Machine-learning estimates, not calculations

Within estimated r2SCAN, the W_Be–V_Be complex with charge -2 in BeO (wurtzite) is found to have a migration barrier of 2.45 eV.